compound; symmetry; method; result
Zn24Ga6Cu5Ni3Au3; P-4m2; ML-r2SCAN; bare plasma frequency ωpl 5.19 eV
Fe5AlB2; I4/mcm; ML-r2SCAN; bare plasma frequency ωpl 3.46 eV
orthorhombic V12IrAu3; #47; ML-r2SCAN; bare plasma frequency ωpl 1.85 eV
YCuHf11; C2/m; ML-r2SCAN; bare plasma frequency ωpl 2.37 eV
monoclinic Ca8Y3ScIn27Rh; #12; ML-r2SCAN; bare plasma frequency ωpl 3.24 eV
Sc8IBrN2Cl8; C2/m; ML-r2SCAN; bare plasma frequency ωpl 1.56 eV
monoclinic ZnIr11; #12; ML-r2SCAN; bare plasma frequency ωpl 4.86 eV
cubic Co13Ge3; #221; ML-r2SCAN; bare plasma frequency ωpl 4.82 eV
monoclinic B6Co2O; #14; ML-r2SCAN; bare plasma frequency ωpl 1.81 eV
rhombohedral Nd7Mg3; #160; ML-r2SCAN; bare plasma frequency ωpl 1.84 eV
rhombohedral Y8Sc3Se4S; #166; ML-r2SCAN; bare plasma frequency ωpl 1.86 eV
monoclinic Ti4NbIr; #12; ML-r2SCAN; bare plasma frequency ωpl 3.51 eV
monoclinic CeZr2CN2; #12; ML-r2SCAN; bare plasma frequency ωpl 4.16 eV
NaRaPa2O6; P4/mmm; ML-r2SCAN, from the Fermi surface; mean plasma energy ħω_p 1.65 eV
tetragonal Ba2MgAu3Ge4; #115; ML-r2SCAN; bare plasma frequency ωpl 4.16 eV
rhombohedral La2GaAs4Ir7; #166; ML-r2SCAN; bare plasma frequency ωpl 3.03 eV
Ba23Ag3Ir3Au10; P2/m; ML-r2SCAN; bare plasma frequency ωpl 1.55 eV
orthorhombic Ir2Bi3Te; #29; ML-r2SCAN+rVV10; bare plasma frequency ωpl 2.96 eV
trigonal Ni4TiPd2Sn; #156; ML-r2SCAN; bare plasma frequency ωpl 3.52 eV
Hf8Al9Sb2Ru7; R-3m; ML-r2SCAN; bare plasma frequency ωpl 2.15 eV
In2Co6Ni9Ir3; P63/mmc; ML-r2SCAN; bare plasma frequency ωpl 3.41 eV
orthorhombic Ni9Ge; #47; ML-r2SCAN; bare plasma frequency ωpl 4.52 eV
Ba2Sr4Mg3Ga3; I4/mmm; ML-r2SCAN; bare plasma frequency ωpl 2.30 eV
tetragonal Nb4VGe4B2; #132; ML-r2SCAN, from the Fermi surface; mean plasma energy ħω_p 2.92 eV
trigonal FeRu4Pt4Rh; #156; ML-r2SCAN; bare plasma frequency ωpl 4.83 eV
Zr2Fe3; Fdd2; ML-r2SCAN; bare plasma frequency ωpl 2.27 eV
triclinic In6HN; #2; ML-r2SCAN; bare plasma frequency ωpl 5.22 eV
monoclinic KPtBi; #11; ML-r2SCAN; bare plasma frequency ωpl 3.19 eV
rhombohedral Ba2Sr3Ca3; #155; ML-r2SCAN; bare plasma frequency ωpl 1.60 eV
tetragonal Y2Ni2Cu2InAl; #115; ML-r2SCAN; bare plasma frequency ωpl 4.60 eV
hexagonal Ca15Y14Mg21Ag20; #182; ML-r2SCAN; bare plasma frequency ωpl 2.13 eV
orthorhombic KCoU2S4; #63; ML-r2SCAN; bare plasma frequency ωpl 1.04 eV